# Output of a DFT surrogate for known or invented materials (not first-principles results)

| compound | space group | system | functional | remark | result |
|---|---|---|---|---|---|
| hexagonal Hg3Mg2SbAsSe8 | P63mc | (20-21) facet | ML-r2SCAN+D4 | - | surface energy 0.35 J/m² |
| K0.5Ag0.5NbO3/Sr0.5Ca0.5Zr0.75Ti0.25O3 on YAlO3(001) | - | - | an ML model of a dielectric-dependent hybrid + SOC | this method failed a lab check | electron barrier from the first layer into the second 1.60 eV |
| La5Ir2Rh3Se15 | Pnma | - | ML-GW (G0W0@r2SCAN) | - | estimated band gap 1.00 eV |
| amorphous titanium-boron (35 at.% Ti and 65 at.% B) | - | - | ML-DFT (r2SCAN) | a learned potential made the glass | density 4.73 g/cm³ |
| BaTiP2 | I-42d | - | ML-r2SCAN+rVV10 | - | shear modulus 21.5 GPa |
| Ra4Mo6Se19 | I23 | - | ML-r2SCAN, quasi-harmonic to first order | - | mean linear thermal expansion at 300 K by r2SCAN 14.5 10⁻⁶/K |
| lanthanum in titanium at 400 K | - | - | ML-DFT (r2SCAN) | - | free energy of segregation to grain boundaries -0.48 eV |
| cubic Co2NbMg | Im-3m | (3 2 1) facet | ML-DFT (r2SCAN) | - | surface energy 2.28 J/m² |